Values estimated by a neural network for known or invented materials.

* TiTa4Be (Cmmm): ML-r²SCAN modulus of elasticity in shear 62 GPa
* ordered Zn2Sn0.5Ge0.5 (R-3m): ML-r²SCAN modulus of elasticity in shear 18.6 GPa
* CuNb10N12 (P-31m): ML-r²SCAN modulus of elasticity in shear 113 GPa
* Ti3V3Ni26BiIr6 (Pmm2): ML-r²SCAN modulus of elasticity in shear 102 GPa